Machine-learning estimates, not calculations

| Crystal | System | Method | Remark | Result |
|---|---|---|---|---|
| baddeleyite-type HfO2 | Mg on the Hf sublattice in the first coordination shell of one Mn atom in an interstitial position | estimated HSE06 | shallow levels aren't counted | ε(-1/-2) referenced to the valence band edge 4.13 eV |
| α-Al2O3 | nearest-neighbour pair of Cl on the O sublattice and an interstitial Cu atom | ML-HSE06 | shallow levels aren't counted | 0/-2 ionization level above the VBM 8 eV |